Surrogate-model predictions for real and hypothetical materials

ML-r2SCAN gives crystalline AgZn/amorphous HfO2 (remark: a learned potential made the glass) a rigid work of separation of 0.69 J m-2.

ML-r2SCAN gives Ba3Y/amorphous HfSiO4 (remark: a learned potential made the glass) a rigid work of separation of 2.78 J m-2.

ML-r2SCAN gives CoZr on amorphous ZrO2 with 4.5 O/nm² between them (remark: a learned potential made the glass) a rigid work of separation of 3.83 J m-2.

ML-r2SCAN predicts that crystalline Mo3VC4/amorphous ZrO2 (remark: a learned potential made the glass) has a rigid work of separation of 1.38 J m-2.

ML-r2SCAN predicts that HfOs/amorphous ZrO2, with 4.5 interfacial O atoms per nm² (remark: a learned potential made the glass) has a rigid work of separation of 4.42 J m-2.

ML-r2SCAN predicts that largely disordered Mg3Nb on amorphous HfO2 with 7 O/nm² between them (remark: a learned potential made the glass) has a rigid work of separation of 3.20 J m-2.

ML-r2SCAN predicts that W3Hf/amorphous HfO2 (remark: a learned potential made the glass) has a rigid work of separation of 3.45 J m-2.

ML-r2SCAN gives crystalline IrNb/amorphous HfO2 (remark: a learned potential made the glass) a rigid work of separation of 3.78 J m-2.

ML-r2SCAN gives crystalline Zr3BeN4/amorphous HfO2 (remark: a learned potential made the glass) a rigid work of separation of 2.39 J m-2.

ML-r2SCAN gives crystalline W3YC4/amorphous HfO2 (remark: a learned potential made the glass) a rigid work of separation of 2.24 J m-2.

ML-r2SCAN predicts that CoPd on amorphous ZrO2 (remark: a learned potential made the glass) has a rigid work of separation of 1.35 J m-2.

ML-r2SCAN predicts that crystalline Ti3Hf/amorphous HfO2, with 2 interfacial O atoms per nm² (remark: a learned potential made the glass) has a rigid work of separation of 4.20 J m-2.

ML-r2SCAN predicts that largely disordered Al3Sr/amorphous Al2O3 (remark: a learned potential made the glass) has a rigid work of separation of 1.93 J m-2.

ML-r2SCAN gives crystalline W3Ir/amorphous Al2O3 (remark: a learned potential made the glass) a rigid work of separation of 2.58 J m-2.

ML-r2SCAN predicts that crystalline W3MoC4 on amorphous HfO2 (remark: a learned potential made the glass) has a rigid work of separation of 1.62 J m-2.

ML-r2SCAN gives Pt3Cr on amorphous ZrO2 (remark: a learned potential made the glass) a rigid work of separation of 2.10 J m-2.

ML-r2SCAN gives crystalline Pd3Mo/amorphous HfO2 (remark: a learned potential made the glass) a rigid work of separation of 1.92 J m-2.

ML-r2SCAN predicts that CaSi/amorphous ZrO2 (remark: a learned potential made the glass) has a rigid work of separation of 2.63 J m-2.

ML-r2SCAN predicts that crystalline W3Ta/amorphous Al2O3 (remark: a learned potential made the glass) has a rigid work of separation of 2.79 J m-2.

ML-r2SCAN gives CaGa/amorphous SiO2 (remark: a learned potential made the glass) a rigid work of separation of 2.18 J m-2.

ML-r2SCAN predicts that Fe3Ir/amorphous HfO2 (remark: a learned potential made the glass) has a rigid work of separation of 2.36 J m-2.

ML-r2SCAN gives crystalline Ti3Nb/amorphous Al2O3, with 7 interfacial O atoms per nm² (remark: a learned potential made the glass) a rigid work of separation of 2.31 J m-2.

ML-r2SCAN predicts that Zr3Sn/amorphous Al2O3 (remark: a learned potential made the glass) has a rigid work of separation of 1.87 J m-2.

ML-r2SCAN gives CuSi/amorphous SiO2 (remark: a learned potential made the glass) a rigid work of separation of 0.44 J m-2.

ML-r2SCAN gives Nb3Tl on amorphous HfO2 (remark: a learned potential made the glass) a rigid work of separation of 1.31 J m-2.

ML-r2SCAN predicts that TlW/amorphous HfO2, with 2 interfacial O atoms per nm² (remark: a learned potential made the glass) has a rigid work of separation of 1.41 J m-2.

ML-r2SCAN predicts that crystalline NbRe/amorphous SiO2 (remark: a learned potential made the glass) has a rigid work of separation of 2.26 J m-2.

ML-r2SCAN gives HfY/amorphous HfO2, with 4.5 interfacial O atoms per nm² (remark: a learned potential made the glass) a rigid work of separation of 3.75 J m-2.

ML-r2SCAN gives Sb3Au/amorphous SiO2 (remark: a learned potential made the glass) a rigid work of separation of 0.05 J m-2.

ML-r2SCAN gives Co3Bi on amorphous Al2O3 (remark: a learned potential made the glass) a rigid work of separation of 0.15 J m-2.

ML-r2SCAN gives TaRh/amorphous HfO2, with 7 interfacial O atoms per nm² (remark: a learned potential made the glass) a rigid work of separation of 3.28 J m-2.

ML-r2SCAN gives crystalline NbVN2/amorphous HfO2, with 4.5 interfacial O atoms per nm² (remark: a learned potential made the glass) a rigid work of separation of 3.99 J m-2.